These calculated values have been blurred a little, so none is exact.

The predicted top of the highest hop in which the guest moves for Mn migration by the vacancy mechanism in Ru (P63/mmc, hcp, on Ru's site, paired with a vacancy of Ru), using approximate r2SCAN meta-GGA, is 1.6 eV.
System: the sodium–lithium complex (Na_{Mg}–Li_{Mg}) in MgO (Fm-3m); functional: approximate HSE06 hybrid DFT; binding energy (positive if they attract) (between neutral defects): 0.59 eV.
Result for cubic CsBr(110) on an orthorhombic GeSe(001) substrate, approximate r²SCAN+rVV10 with HSE06 band edges level, conduction offset (film less substrate): about 2.8 eV.
For the silicon–oxygen complex (Si_{C}–O_{C}) in 4H-SiC (P6_3mc), approximate HSE06 hybrid DFT gives the binding energy (positive if they attract) (between neutral defects) as about 1.8 eV.
Within approximate HSE06 hybrid DFT, the migration barrier (within the (1 0 0) plane) for Cl migration by the interstitial mechanism in ZrO2 (P21/c, monoclinic, charge +1) (remark: The r2SCAN search in 96 sites also met a path whose top is at only about 1.2 eV) comes to 1.5 eV.
Approximate r2SCAN meta-GGA puts the binding energy (positive if they attract) (C_N(+3) + Sc_Al(0) → C_N–Sc_Al(+3)) for C on N's site next to Sc on Al's site in wurtzite AlN (P63mc) at 0.80 eV.
In approximate r²SCAN+rVV10 with HSE06 band edges, the conduction offset (film less substrate) associated with C2/c YNbO4(010) on Cm B4C(010) is -1.46 eV.
The short answer is that the approximate HSE06 hybrid DFT binding energy (positive if they attract) (Fermi level at mid-gap) for Ga on Si's site next to Zn on Si's site in diamond cubic Si (Fd-3m) is 1.1 eV.
Approximate HSE06 hybrid DFT predicts the segregation energy (from the interior of Si) for an interstitial lithium impurity at the film-substrate interface of Si0.75Ge0.25 on Si(110) (1.19 x 10^14 cm^-2) (remark: the alloy is an ordered stand-in) to be -0.06 eV.
The approximate HSE06 hybrid DFT number for the binding energy (positive if they attract) (between neutral defects) of the vacancy–fluorine complex (V_{O}–F_{O}) in rutile (TiO2) (remark: sensitive to the host's soft mode) is -0.5 eV.
The entry for monolayer MoSSe (Se side down) on Al(110) (remark: this method failed a lab check: a barrier's change between two contacts, against spectra) records the approximate r²SCAN+rVV10 with HSE06 band edges hole barrier as about 1.34 eV.
The approximate HSE06 hybrid DFT data give the binding energy (positive if they attract) (between neutral defects) for the hydrogen–scandium complex (H_{i}–Sc_{Hf}) in HfZrO4 (Pc, ordered alloy) as 4.95 eV.
For a system consisting of diffusion of the Sc_{In}-V_{In} complex in zinc-blende InP (q=-3), the approximate r2SCAN meta-GGA top of the highest hop in which the guest moves is 0.46 eV.
[approximate HSE06 hybrid DFT] The migration barrier (in all three dimensions) for diffusion of interstitial gallium in bixbyite Y2O3 (q=+3) is 1.2 eV.
Based on approximate r2SCAN meta-GGA, the segregation energy (from the interior of In0.5Al0.5As) for C incorporated on the As sublattice at the In0.5Al0.5As-on-In0.5Ga0.5As(001) interface (1.44 x 10^14 cm^-2) is estimated at -0.1 eV.
We consider the tin–fluorine complex (Sn_{Ga}–F_{N}) in wurtzite GaN, for which the approximate HSE06 hybrid DFT metastable transition level below conduction band (+3/+2) is about 1.96 eV.
Evaluating the binding energy (positive if they attract) (Zr_Hf(0) + O_i(-2) → Zr_Hf–O_i(-2)) for Zr on Hf's site next to interstitial O in monoclinic HfO2 (P21/c) with approximate r2SCAN meta-GGA gives -0.14 eV.
